Machine-learning estimates, not calculations

estimated HSE06 predicts that the Pt-on-Si substitution as a nearest neighbour of Mg substituting for C in 4H-SiC (remark: shallow levels aren't counted) has a ε(+1/0) − E_V of 0.89 eV.

estimated HSE06 gives the 1NN complex of Mg substituting for Al with one Se atom in place of a host O atom in alpha-Al2O3 a binding energy of the complex formed via Mg_Al(0) + Se_O(+2) → Mg_Al–Se_O(+2) of 1.8 eV.

ML-predicted HSE06 gives the Na_Hf substitutional defect and one S atom in place of a host O atom side by side in monoclinic HfO2 (space group P21/c) an energy released by the reaction Na_Hf(-1) + S_O(+4) → Na_Hf–S_O(+3) of 4.76 eV.